Sn3In3Au4 (Cm, No. 8) | ML-DFT-r2SCAN | E_f -0.2 eV atom⁻¹
Ta5TiRu4Au2 (Cmmm) | ML-DFT-r2SCAN | plasma energy 3.6 eV